# ML estimates for possibly hypothetical materials (not calculations)

1. HgSb2S4 in C2/m: ML-r²SCAN+rVV10 (remark: without LO-TO splitting) top optical phonon 352 cm⁻¹
2. YInSn2(211) slab in P4/mmm: ML-DFT-r2SCAN work function 3.85 eV